Output of a DFT surrogate for possibly hypothetical materials (not first-principles results)

ML-r²SCAN run on BaIn6Ga2 in #123 finished: stiffness coefficient c13 = 34 GPa